ML-r²SCAN+rVV10 with HSE06 band edges predicts that the HfTe₂–1L PbI₂ interface (remark: this method failed a lab check) has an electron injection barrier of 0.64 eV.
ML-r²SCAN+rVV10 with HSE06 band edges predicts that the In(101)–1L MoSSe (S side down) interface (remark: this method failed a lab check) has an electron injection barrier of 0.18 eV.
ML-r²SCAN+rVV10 with HSE06 band edges gives the TiS₂–1L WSSe (Se side down) interface (remark: this method failed a lab check) an electron injection barrier of 2.02 eV.
ML-r²SCAN+rVV10 with HSE06 band edges gives the Cr(110)–1L GeSe interface (remark: this method failed a lab check) an electron injection barrier of 1.04 eV.
ML-r²SCAN+rVV10 with HSE06 band edges predicts that the NbS₂–1L MoTe₂ interface (remark: this method failed a lab check) has an electron injection barrier of 1.41 eV.
ML-r²SCAN+rVV10 with HSE06 band edges gives the TaC(100)–1L InSe interface (remark: this method failed a lab check) an electron injection barrier of -0.01 eV.
ML-r²SCAN+rVV10 with HSE06 band edges gives monolayer Bi2Te3 on Pb(111) (remark: this method failed a lab check) an electron injection barrier of -0.76 eV.
ML-r²SCAN+rVV10 with HSE06 band edges predicts that the RhTe₂–1L SnSe interface (remark: this method failed a lab check) has an electron injection barrier of 1.31 eV.
ML-r²SCAN+rVV10 with HSE06 band edges predicts that the TaSe₂–1L SnO interface (remark: this method failed a lab check) has an electron injection barrier of 3.06 eV.
ML-r²SCAN+rVV10 with HSE06 band edges gives the Ga(010)–1L MoSi₂N₄ interface (remark: this method failed a lab check) an electron injection barrier of 0.79 eV.
ML-r²SCAN+rVV10 with HSE06 band edges predicts that monolayer MoTe2 on TiS2 (remark: this method failed a lab check) has an electron injection barrier of 1.42 eV.
ML-r²SCAN+rVV10 with HSE06 band edges gives monolayer GeS on Sn(101) (remark: this method failed a lab check) an electron injection barrier of 1.02 eV.
ML-r²SCAN+rVV10 with HSE06 band edges gives the Cu(110)–1L phosphorene interface (remark: this method failed a lab check) an electron injection barrier of 0.44 eV.
ML-r²SCAN+rVV10 with HSE06 band edges predicts that the Ta(110)–1L HfSe₂ interface (remark: this method failed a lab check) has an electron injection barrier of 0.30 eV.
ML-r²SCAN+rVV10 with HSE06 band edges predicts that the Sn(100)–1L MoTe₂ interface (remark: this method failed a lab check) has an electron injection barrier of 0.56 eV.
ML-r²SCAN+rVV10 with HSE06 band edges predicts that the Bi(0001)–1L ZrSe₂ interface (remark: this method failed a lab check) has an electron injection barrier of 0.20 eV.